Predictions of a model fitted to DFT for possibly hypothetical materials (not calculations):

ML-r2SCAN meta-GGA run on Hf3Pd4Ge4 [Immm] finished: unscreened plasma energy of free electrons = 1.85 eV
ML-r2SCAN+U run on Ca3CoNb2O9 [No. 164], 300 K finished: frequency below which heat is carried (50%) = 87.4 cm-1